Predictions of a model fitted to DFT for known or invented materials (not first-principles results):

rubidium monoxide (Rb2O) [Fm-3m, #225] by ML-r2SCAN meta-GGA → hole eff. mass 4.9 m₀
Ga2Li2Mg2O12Ti3 [Pc, #7] by ML-r²SCAN+U → G-modulus 80 GPa
iridium (Ir) [Fm-3m, #225], dilute Ti dopant by ML-r2SCAN meta-GGA → impurity solution energy relative to its pure element -2.86 eV
C4PtS4Zn [P42/mcm, #132] by ML-r2SCAN meta-GGA → static dielectric constant κ 4.54
tin (Sn) [I41/amd, #141], dilute Ga dopant by ML-r2SCAN meta-GGA → impurity solution energy relative to its pure element 0.26 eV
CdLi2S4Sn [P-1, #2] by ML-r²SCAN+rVV10 → electron effective mass m* 0.37 m₀
P-3m1 Pr2O2Se(0001) on F-43m GaAs(111)A, fit 2 by ML-r²SCAN+rVV10 with HSE06 band edges (remark: 4f levels left out) → valence band offset of Pr2O2Se with respect to GaAs -1.49 eV
CuMgPd2 [Fm-3m, #225], (111) surface by ML-r2SCAN meta-GGA → electron work function 4.14 eV
amorphous As75La25 oxynitride with 37% N by an ML model of a learned potential → ρ 4.83 g/cm³
Zn(0001) coating on MoSi-terminated Mo5Si3(110) by ML-r²SCAN+rVV10 (remark: this method failed a lab check) → W_sep 2.65 J/m2
EuO3Sc [P-1, #2] by ML-r2SCAN meta-GGA → static dielectric constant κ 20.1
TaB2 contact to 6H-SiC(0001) by ML-r²SCAN with HSE06 band edges (remark: this method failed a lab check) → n-type SBH 0.07 eV
In2IrRh13Sb2 [Fm-3m, #225] by ML-r2SCAN meta-GGA → bulk modulus K 230 GPa
Cl6LiOsTl [P312, #149] by ML-r²SCAN+rVV10 → hole eff. mass 3.8 m₀
Hf2Au contact to ZnO(10-10) by ML-r²SCAN with HSE06 band edges (remark: this method failed a lab check) → n-type SBH -0.30 eV
Nb3S8Se4Tl9 [P1, #1] by ML-r²SCAN+rVV10 (remark: without LO-TO splitting) → highest phonon wavenumber at q = 0 (without LO–TO splitting) 443 cm^-1
BiO5SiTm [P21/c, #14], (101) surface by ML-r2SCAN meta-GGA (remark: 4f levels left out) → E_vac − E_VBM 6.19 eV
InO6SbW [Ima2, #46] by ML-r2SCAN meta-GGA → estimated VBM–CBM gap 2.81 eV
barium tellurite (BaTeO3) [P21/m, #11], N-on-O substitution by ML-r²SCAN with HSE06 band edges (remark: further charges may be stable) → (-/0) defect level above the top of the valence band 1.78 eV
Ge9Ti2 [Pmmn, #59] by ML-r2SCAN meta-GGA → E_form -0.10 eV per atom
CuAu(101) on GaN(11−20) (wurtzite structure) by ML-r²SCAN+rVV10 (remark: this method failed a lab check) → W_sep 1.59 J/m2
MnV4W [P2/m, #10], (301) surface by ML-r2SCAN meta-GGA → electron work function 4.53 eV
MnSbTi [P4/nmm, #129] by ML-r²SCAN+rVV10 → bulk modulus K 85 GPa
Ba3MgTe4 [Cc, #9] by ML-r²SCAN+rVV10 (remark: without LO-TO splitting) → highest phonon wavenumber at q = 0 (without LO–TO splitting) 244 cm^-1